Ni2Ge on AlGaN2(0001) | ML-r2SCAN meta-GGA | interfacial energy per unit area (γ_int) 1.73 J/m^2
Al3AsSe2O (space group Cm), (0 1 0) surface | ML-r2SCAN+rVV10 | surface energy per unit area 0.80 J/m^2
inverse spinel NiGa2O4 (space group P4122), (1 1 2) surface, from the bulk band edges | ML-HSE06 hybrid DFT | ionisation energy 7.35 eV
cubic Rh(111)/hexagonal MoSe2(0001) junction | ML-r2SCAN+rVV10 (remark: this method failed a lab check) | ideal work of separation 1.41 J/m^2